Surrogate-model predictions

monoclinic HfO2 [P21/c], Mn on Hf's site next to W on Hf's site
functional: ML-estimated hybrid DFT (HSE06)
binding energy (positive if they attract) (between neutral defects): 2.6 eV